{"compound": "C14H14Cl2NiTe5S2", "space_group": "P-1", "method": "ML-r²SCAN+rVV10", "electron effective mass [m₀]": 2.24}
{"compound": "C4H14CuK2N6O8", "space_group": "P2_1/c", "method": "ML-r²SCAN+rVV10", "electron effective mass [m₀]": 30}
{"compound": "HfLi2Rb2Se4", "space_group": "C2/m", "method": "ML-r²SCAN+rVV10", "electron effective mass [m₀]": 0.53}
{"compound": "InPbO2Br", "space_group": "Cmcm", "method": "ML-r2SCAN meta-GGA", "electron effective mass [m₀]": 0.36}
{"compound": "RhGa3O6", "space_group": "Cm", "method": "ML-r2SCAN meta-GGA", "electron effective mass [m₀]": 0.58}
{"compound": "CaSi2Po2O9", "space_group": "P-1", "method": "ML-r2SCAN meta-GGA", "electron effective mass [m₀]": 1.46}
{"compound": "V6Pb8BaO24", "space_group": "P-3m1", "method": "ML-r²SCAN+U", "electron effective mass [m₀]": 3.7}
{"compound": "PtK4S", "space_group": "P4/mmm", "method": "ML-r2SCAN meta-GGA", "electron effective mass [m₀]": 0.55}
{"compound": "CaMo2O4", "space_group": "Fd-3m", "method": "ML-r²SCAN+U", "electron effective mass [m₀]": 0.54}
{"compound": "InK3O3", "space_group": "P-1", "method": "ML-r2SCAN meta-GGA", "electron effective mass [m₀]": 0.45}
{"compound": "C30H38S12", "space_group": "P-1", "method": "ML-r²SCAN+rVV10", "electron effective mass [m₀]": 4.6}
{"compound": "CH3N2ORb", "space_group": "Pbca", "method": "ML-r²SCAN+rVV10", "electron effective mass [m₀]": 0.64}